ZnCu21SiPd18W4 [#124] was studied in ML-r2SCAN, where its absorptive part of the interband relative permittivity at 0.75 eV equals 65.